{"compound": "LiMoSiO₄", "space_group": "Pnma", "method": "ML-r2SCAN+U", "remark": "without LO-TO splitting", "top optical phonon [cm⁻¹]": 1023}
{"compound": "monoclinic Ta₂O₅(110)/AlTe(0001) [P6₃/mmc] heterointerface", "method": "ML-r2SCAN+rVV10 with HSE06 band edges", "valence offset (film less substrate) [eV]": -1.97}
{"compound": "CdInSbTe", "space_group": "R3m", "system": "Ag on Cd's site", "method": "ML-HSE06 hybrid DFT", "remark": "further charges may be stable", "transition level above valence band (+1/0) [eV]": 0.01}
{"compound": "monolayer MoTe₂/NiAl(110)", "method": "ML-r2SCAN+rVV10", "unrelaxed work of separation [J/m²]": 0.78}